Learned estimates of DFT results for materials that may not exist:

With ML-r2SCAN+rVV10, we obtain for SrMg$_2$NiAg (P2/m) an optical reflectivity R at 550 nm of 64.6 %.
With ML-DFT (r2SCAN), we obtain for Cu$_3$Pd$_7$ (Im$\bar{3}$m) an optical reflectivity R at 550 nm of 64.3 %.
Calculations on Dy$_2$Ta$_3$Ge$_4$ (Pnma) with ML-DFT (r2SCAN) yield an optical reflectivity R at 550 nm of 47.2 %.
Calculations on Zr$_2$InB$_2$ (Cmmm) with ML-DFT (r2SCAN) yield an optical reflectivity R at 550 nm of 49.3 %.